Every entry in this file is a machine-learned estimate of what the listed functional would return, not a calculated or measured result. Some random noise has been added.

The segregation energy (best interface site versus semiconductor bulk, negative values favour pile-up) obtained with surrogate r2SCAN for one S atom in place of a host Si atom in the interfacial region of Mo3P (relaxed from COD 4333614)/Si(111) (remark: an idealized interface) is -1.94 eV.
At the surrogate HSE06 level, the binding energy for a vacant lattice site and Re on a host lattice site on neighbouring sites in germanium (remark: all defects neutral) is 1.9 eV.
According to surrogate HSE06, the neutral complex binding energy for the 1NN complex of C substituting for Zr with Ag substituting for Zr in ZrSiO4 (I41/amd) equals 1.6 eV.
The neutral-pair binding energy obtained with surrogate HSE06 for the Ta_i defect immediately neighbouring a single B interstitial in Si is 2.1 eV.
Surrogate HSE06 puts the neutral-pair binding energy (positive when the pair is more stable than its separate neutral parts) for the H_i defect and substitutional N on the Ge site on neighbouring sites in SiGe at about 2.52 eV.
System: the In(101)/MoSi-ended A15-type Mo3Si(001) interface after the addition of Cr at a coverage of 1.17 ML (remark: this method has passed no lab check, and failed one on pairs that react); functional: surrogate r2SCAN+rVV10; relaxed interfacial work of separation: about 3.00 J/m2.
If you need the neutral-pair binding energy for one Al atom in an interstitial position immediately neighbouring the Na_i defect in bulk hexagonal BN, surrogate HSE06 gives about 2.1 eV.
For a system consisting of the nearest-neighbour configuration of one N atom in an interstitial position and one Be atom in place of a host Si atom in SiC (P63mc), the surrogate HSE06 binding energy (cost of moving the two defects far apart, all species neutral) is about 1.9 eV.
For the nearest-neighbour configuration of Bi occupying one Ge site and the F interstitial in germanium, the surrogate HSE06 pair dissociation energy (energy needed to split the neutral pair into isolated neutral defects) is 1.64 eV.
As for a film of W(110) on LaOBr(001) (matlockite structure) with an amount of Ti equivalent to 0.75 ML at the interface (remark: this method failed a lab check: a work of adhesion's change between two substrates), the relaxed work of separation (impurity left on the energetically preferred surface) with surrogate r2SCAN+rVV10 comes out at 1.01 J/m2.
With the surrogate r2SCAN+rVV10 functional, the interfacial work of separation (both surfaces relaxed, impurity retained by the one that binds it more strongly) for the interface between Sr(001) and Ti-ended Mn5Si3-type Ti5Si3(0001) containing O impurities at 1.1e15 cm⁻² (remark: this method has passed no lab check, and failed one on pairs that react) works out to about 3.2 J/m².
The surrogate r2SCAN value of the best-site segregation energy for F at an interstitial site placed at the Cu-on-Si(001) interface (remark: an idealized interface) is -1.43 eV.
Question: For the N2V complex in Si with the Cu_i defect attached (remark: all defects neutral), what is the interstitial trapping energy in surrogate HSE06? Answer: about 2.41 eV.
Turning to H at an interstitial site trapped by a vacancy decorated with one Al on adjacent substitutional sites in germanium (remark: all defects neutral), the surrogate HSE06 incremental interstitial binding energy amounts to 1.9 eV.
If surrogate r2SCAN+rVV10 is used for the Ta(110)/Sr-ended orthorhombic perovskite-type SrHfO3(101) boundary decorated with Mg at a dose of 1.4e15 cm^-2 (remark: this method failed a lab check: a work of adhesion's change between two substrates), the resulting relaxed work of separation is 1.2 J/m2.
For the defect-defect binding energy for a pair of adjacent defects in Si3N4 (P63/m) comprising Cd substituting for Si and Ta substituting for Si (remark: all defects neutral), the surrogate HSE06 value is 4.1 eV.
The entry for an extra Ru atom between lattice sites as a nearest neighbour of one Se atom in place of a host Ge atom in germanium records the surrogate HSE06 binding energy (cost of moving the two defects far apart, all species neutral) as 1.17 eV.
With surrogate r2SCAN, the dopant segregation energy (positive if the dopant prefers the semiconductor interior to every interface site) for Si on the Ge sublattice at the Mo (bcc)/Ge(110) interface (remark: an idealized interface) is -0.7 eV.
